Estimates, from a fitted model

ML-estimated modulus of rigidity of Zr<sub>0.9</sub>Y<sub>0.1</sub>O<sub>1.971</sub> is 92 GPa at RT.
The ML-estimated Hill shear modulus of LaZnSi lies near 60 GPa.